Machine-learning estimates for possibly hypothetical materials (not first-principles results):

ML-DFT-r2SCAN gives trigonal LuGaTeO6 in No. 149 a hole effective mass m_h* of 5 m₀.

ML-DFT-r2SCAN predicts that Na3LaBi2O6 in Fddd has a hole effective mass m_h* of 1.0 m₀.

ML-DFT-r2SCAN predicts that triclinic Ba7CaGa2O13 in No. 2 has a hole effective mass m_h* of 6 m₀.

ML-r2SCAN+rVV10 gives C8H9N3O3 in P21 a hole effective mass m_h* of 8 m₀.

ML-r2SCAN+rVV10 gives orthorhombic Fr2P3 in No. 64 a hole effective mass m_h* of 1.3 m₀.

ML-r2SCAN+rVV10 predicts that Li2P2Se3S3 in R32 has a hole effective mass m_h* of 1.7 m₀.

ML-r2SCAN+rVV10 predicts that monoclinic InIBr2F2 in No. 15 has a hole effective mass m_h* of 2.2 m₀.

ML-r2SCAN+rVV10 gives pyrochlore cadmium pyrotantalate a hole effective mass m_h* of 2.3 m₀.

ML-r2SCAN+rVV10 predicts that K3Y3SnS8 in R-3m has a hole effective mass m_h* of 1.2 m₀.

ML-DFT-r2SCAN predicts that triclinic AcAgAsH in No. 1 has a hole effective mass m_h* of 0.3 m₀.

ML-r2SCAN+rVV10 gives rhombohedral Tl3USb3S8 in No. 166 a hole effective mass m_h* of 6 m₀.

ML-r2SCAN+rVV10 gives MgPt(NH3)4(C2O4)2·4H2O in Immm a hole effective mass m_h* of 9 m₀.

ML-DFT-r2SCAN predicts that MnGa2S4 in I-4 has a hole effective mass m_h* of 3 m₀.

ML-r2SCAN+rVV10 gives MgGa2GeP4 in I-42m a hole effective mass m_h* of 0.5 m₀.

ML-r2SCAN+rVV10 predicts that cubic Fr2NaGdI6 in No. 225 has a hole effective mass m_h* of 1.3 m₀.

ML-DFT-r2SCAN predicts that monoclinic K2SrThF8 in No. 8 has a hole effective mass m_h* of 13 m₀.

ML-DFT-r2SCAN gives Sr3Ga2PbWO11 in P-3m1 a hole effective mass m_h* of 2.2 m₀.

ML-r2SCAN+rVV10 predicts that K3Na3Ge4Bi6Pb2 in P21 has a hole effective mass m_h* of 0.6 m₀.

ML-r2SCAN+rVV10 predicts that monoclinic BaGeS3 in No. 14 has a hole effective mass m_h* of 1.7 m₀.

ML-DFT-r2SCAN predicts that trigonal BiRhTeO6 in No. 163 has a hole effective mass m_h* of 2.2 m₀.

ML-r2SCAN+U gives Cu2(OH)3Cl in P-42m a hole effective mass m_h* of 3 m₀.

ML-DFT-r2SCAN gives cubic K4BaTe3O12 in No. 229 a hole effective mass m_h* of 2.7 m₀.

ML-r2SCAN+U gives triclinic KFe(HSO4)(SO4)·2H2O in No. 1 a hole effective mass m_h* of 28 m₀.

ML-DFT-r2SCAN predicts that orthorhombic Y3ScS6 in No. 58 has a hole effective mass m_h* of 0.7 m₀.